Surrogate-model predictions

When a vacancy of O next to interstitial Cu in polar orthorhombic HfO2 is calculated with surrogate HSE06 (remark: shallow levels aren't counted), the +3/+1 charge-state transition energy above the VBM is 3.25 eV. We ran estimated HSE06 on the nearest-neighbour pair of one Hf atom in place of a host Al atom and Cd substituting for Al in wurtzite AlN (remark: shallow levels aren't counted) and found that its ε(+1/0) − E_V is 0.44 eV.